Calculated results with some random noise added

We ran approximate hybrid DFT (HSE06) on C on O's site next to Si on Hf's site in monoclinic HfO2 (space group P21/c) and found that its binding energy of the complex ((C_O–Si_Hf)[2-] from C_O[2-] + Si_Hf[0], positive if bound) is 1.46 eV.